Estimated by a model fitted to DFT

* monoclinic HfO2 (P21/c), In on Hf's site next to Y on Hf's site: surrogate HSE06 (remark: shallow levels aren't counted) E(0/2−) - E_VBM 1.13 eV